Estimates for ideal, clean interfaces

crystal  theory  remark  result
Cr (110)–CoSi$_{2}$ (111) (fluorite type) interface  ML-estimated r2SCAN+rVV10  this method has passed no lab check, and failed one on pairs that react  separation work 3.9 J m⁻²
F-43m ScNiSb(110) on Fm-3m CaSe(100)  ML-estimated r2SCAN+rVV10  -  ideal work of separation (W$_{sep}$) 0.69 J m⁻²
MgTe$_{2}$ (110) [Pa-3]/SnO$_{2}$ (110) [P4$_{2}$/mnm] stack  ML-estimated r2SCAN+rVV10  -  ideal work of separation (W$_{sep}$) 1.55 J m⁻²
Fd-3m YNi2(110) on P-6m2 InSe(0001)  ML-estimated r2SCAN+rVV10  this method failed a lab check: work of separation  ideal work of separation (W$_{sep}$) 1.43 J m⁻²
TbAs (100) [Fm-3m]/Zr$_{5}$Ge$_{3}$ (10-10) [P6$_{3}$/mcm] stack  ML-estimated r2SCAN+rVV10  -  ideal work of separation (W$_{sep}$) 2.3 J m⁻²
YB$_{4}$ (100) [P4/mbm]/GaP (110) [F-43m] stack  ML-estimated r2SCAN+rVV10  this method failed a lab check: work of separation  ideal work of separation (W$_{sep}$) 1.6 J m⁻²
CuBr (110) [F-43m]/Bi$_{2}$Te$_{3}$ (0001) [R-3m] stack  ML-estimated r2SCAN+rVV10  -  ideal work of separation (W$_{sep}$) 0.23 J m⁻²
P-31m Ta2N(11-2-1) on Pm-3m ScRh3(111)  ML-estimated r2SCAN+rVV10  -  ideal work of separation (W$_{sep}$) 4.37 J m⁻²